Task: estimate the ML-r²SCAN+rVV10 result for LiAuCdSnSe4 [I-4].
Answer: bulk/shear modulus ratio 3.67

Q: What does ML-r2SCAN meta-GGA give for Sc2Ni2Ge2C [I4/mmm]?
A: The bulk/shear modulus ratio is 2.11.

Task: estimate the ML-r2SCAN meta-GGA result for Ca2Sc10Ti3Ir27W18 [Cm].
Answer: bulk/shear modulus ratio 2.26

Task: estimate the ML-r2SCAN meta-GGA result for Zn$_{4}$CdRb$_{2}$As$_{4}$ [Cmcm, no. 63].
Answer: bulk/shear modulus ratio 1.64